# Approximate values from a learned model for real and hypothetical materials

ML-r2SCAN gives tetragonal PtRuS₄ [I4₁md] an estimated direct band gap deformation potential ∂Eg,dir/∂ln V of 0.9 eV.
ML-r2SCAN predicts that rhombohedral NdRhO₃ [R3c] (remark: 4f levels left out) has an estimated direct band gap deformation potential ∂Eg,dir/∂ln V of -1.9 eV.
ML-r2SCAN+U gives monoclinic BaSrCeDyO₆ [P2₁/c] (remark: 4f levels left out) an estimated direct band gap deformation potential ∂Eg,dir/∂ln V of -1.5 eV.
ML-r2SCAN+rVV10 predicts that tetragonal Bi₂MgSe₄ [P4₁22] has an estimated direct band gap deformation potential ∂Eg,dir/∂ln V of 1.2 eV.
ML-r2SCAN+U predicts that rhombohedral TiCr₂VHf₆ [R3] has an estimated direct band gap deformation potential ∂Eg,dir/∂ln V of 0.8 eV.
ML-r2SCAN+rVV10 predicts that tetragonal CdGa₂SiP₄ [P4̄2m] has an estimated direct band gap deformation potential ∂Eg,dir/∂ln V of 0.3 eV.
ML-r2SCAN+rVV10 predicts that orthorhombic BeCr₂S₄ [Pnn2] has an estimated direct band gap deformation potential ∂Eg,dir/∂ln V of 0.1 eV.
ML-r2SCAN+U predicts that Li2MgMnO4 [P2/m] has an estimated direct band gap deformation potential ∂Eg,dir/∂ln V of -2.4 eV.
ML-r2SCAN+rVV10 predicts that cubic Cs₂Hg(CN)₄ [Fd3̄m] has an estimated direct band gap deformation potential ∂Eg,dir/∂ln V of 1.0 eV.
ML-r2SCAN gives rhombohedral BaMgS₂ [R3m] an estimated direct band gap deformation potential ∂Eg,dir/∂ln V of 0.9 eV.
ML-r2SCAN+U predicts that Pb2ZnTeO6 [Fm-3m] has an estimated direct band gap deformation potential ∂Eg,dir/∂ln V of -6.0 eV.
ML-r2SCAN+U predicts that orthorhombic AlCr₃InP₂O₁₃ [Cmc2₁] has an estimated direct band gap deformation potential ∂Eg,dir/∂ln V of -2.2 eV.
ML-r2SCAN predicts that orthorhombic KAgGeO₃ [Pna2₁] has an estimated direct band gap deformation potential ∂Eg,dir/∂ln V of -0.9 eV.
ML-r2SCAN+U predicts that triclinic BaCuNi(PO₄)₂ [P1̄] has an estimated direct band gap deformation potential ∂Eg,dir/∂ln V of 0.0 eV.
ML-r2SCAN+U predicts that monoclinic Cr₅O₂F₈ [P2₁] has an estimated direct band gap deformation potential ∂Eg,dir/∂ln V of 0.8 eV.
ML-r2SCAN+rVV10 gives monoclinic Ba₂SnAs₂ [P2₁/c] an estimated direct band gap deformation potential ∂Eg,dir/∂ln V of 0.1 eV.
ML-r2SCAN predicts that rhombohedral Li₂Al₆Pt₃Se₁₃ [R3̄m] has an estimated direct band gap deformation potential ∂Eg,dir/∂ln V of 1.2 eV.
ML-r2SCAN+U gives orthorhombic MgSnF₆ [Fdd2] an estimated direct band gap deformation potential ∂Eg,dir/∂ln V of -2.1 eV.
ML-r2SCAN+U gives Zn8O13F3 [Pmm2] an estimated direct band gap deformation potential ∂Eg,dir/∂ln V of 0.7 eV.
ML-r2SCAN+U gives Ba10Ni5Ta4O30 [R-3m] an estimated direct band gap deformation potential ∂Eg,dir/∂ln V of -1.4 eV.
ML-r2SCAN+rVV10 gives Cs2RbLaY2Se6 [R-3m] an estimated direct band gap deformation potential ∂Eg,dir/∂ln V of 1.7 eV.
ML-r2SCAN predicts that orthorhombic Bi₃AlO₆ [Cmc2₁] has an estimated direct band gap deformation potential ∂Eg,dir/∂ln V of 0.9 eV.
ML-r2SCAN+U predicts that CaCo2(PO4)2 [P21/c] has an estimated direct band gap deformation potential ∂Eg,dir/∂ln V of 0.7 eV.
ML-r2SCAN predicts that tetragonal HgInGaTe₄ [P4̄] has an estimated direct band gap deformation potential ∂Eg,dir/∂ln V of -1.3 eV.